Values estimated by a neural network for materials that may not exist (not simulated directly):

## tetragonal CaBe$_{2}$N$_{2}$ (space group I4/mcm)
ML-DFT-r2SCAN results
formation energy from the elements: -1.28 eV/atom